non-crystalline Hf$_{31.1}$Al$_{5.2}$Ga$_{3.6}$O$_{30.1}$N$_{30.1}$ was studied in ML-r2SCAN (remark: a learned potential made the glass), where its static k value equals 22.2.
The (221) surface of HfPt3 (Pm-3m) was studied in ML-r2SCAN+rVV10, where its specific surface energy equals 2.65 J m-2.